Estimated by a model fitted to DFT

Compound  Symmetry  Case  Method  Result
GaSb  -  diffusing Br interstitials, q = -1, zinc-blende  ML-estimated r2SCAN  migration barrier 1.12 eV
orthorhombic Si2N2O  -  S in interstitial configuration carrying total charge +1  ML-estimated r2SCAN  diffusion barrier 0.75 eV
Si  Fd-3m  migration of interstitial Ba, diamond-cubic, charge +2  ML-r2SCAN  migration energy 1.6 eV
TiO2  P42/mnm  bromine migration by the interstitial mechanism, rutile, charge +3  surrogate r2SCAN  migration energy 1.15 eV
LaAlO3  R-3c  interstitially diffusing Pt with charge +1, rhombohedral  ML-predicted HSE06  migration enthalpy 1.89 eV
ZnSe  F-43m  interstitial Hf diffusion, zinc-blende, charge +4  estimated r2SCAN  diffusion barrier 1.71 eV
GeO2  P42/mnm  interstitial Co atoms in charge state +3, rutile  ML-predicted r2SCAN  long-range migration barrier 2.21 eV
MgO  Fm-3m  diffusing Bi interstitials with charge +5, rock-salt  estimated r2SCAN  diffusion barrier 3.77 eV
Al2O3  -  Cd_Al–V_Al pair with charge -4, θ-phase  ML-predicted HSE06  migration barrier 2.44 eV
Si3N4  P63/m  mobile interstitial Cr in the 0 charge state, β-phase  estimated r2SCAN  hopping barrier for long-range diffusion 0.42 eV
BN  F-43m  Co migration by the interstitial mechanism, zinc-blende, charge +1  ML-estimated r2SCAN  migration energy 1.42 eV
polar orthorhombic HfO2  -  P_O with a neighbouring V_O with charge +1  ML-HSE06  long-range migration barrier 1.79 eV
TaN  P-6m2  lanthanum migration by the vacancy mechanism, WC-type, on N's site, paired with a vacancy of N  surrogate r2SCAN  rate-limiting migration barrier 4.73 eV
YF3  -  As interstitial, q = -1, orthorhombic  estimated HSE06  rate-limiting migration barrier 0.67 eV
BAs  -  B-site Ti with an adjacent B vacancy in the +1 charge state, zinc-blende  ML-predicted r2SCAN  diffusion barrier 3.94 eV
Y2O3  -  O-site I with an adjacent O vacancy, q = -1, bixbyite  ML-predicted r2SCAN  kinetic barrier to long-range diffusion 3.1 eV